Sr4SbBr5 (Immm) by ML-r²SCAN+rVV10 -> energy of cohesion 3.89 eV per atom
ScAlO3 (scandium aluminate) (C2/m), neutral Al vacancy defect (Vac(Al)), Al-rich by ML-r2SCAN meta-GGA -> unrelaxed formation energy E_f 14.0 eV
Al3AsSe3 (Cm) by ML-r²SCAN+rVV10 and r²SCAN -> maximum shear piezoelectric coefficient d 5.1 pC/N
Sc4Rh3Ga (P4/mmm) by ML-r2SCAN meta-GGA -> reflectivity at 550 nm 37.1 %
SrCuAu4Al2 (R-3m) by ML-r2SCAN meta-GGA -> lowest bare plasma energy over all polarisations 2.86 eV
K3Nb3O6(SbO3)2 (P-62m) by ML-r²SCAN shifted to the HSE06 gap -> theoretical maximum power conversion efficiency of a 0.5 μm thick solar cell from direct absorption 1.0 %
LiCa3RuO6 (R-3c), at 300 K by ML-r2SCAN meta-GGA -> 50% thermal conductivity accumulation frequency 73.3 cm^-1
TiVSi4Ru2 (C2/m) by ML-r2SCAN meta-GGA -> mass per unit volume 6.42 g/cc